Within ML-r2SCAN meta-GGA, TiIr/InAlAs2(110) is found to have a specific interfacial energy of 0.74 J m-2.
Ti2AlC/InAlP2(110) was studied in ML-r2SCAN meta-GGA, where its specific interfacial energy equals -0.04 J m-2.
LaPb3/Ga2AsSb(001) was studied in ML-r2SCAN meta-GGA, where its specific interfacial energy equals -0.05 J m-2.
ZrW2/Si(110), with Cl segregation was studied in ML-r2SCAN meta-GGA, where its specific interfacial energy equals -0.11 J m-2.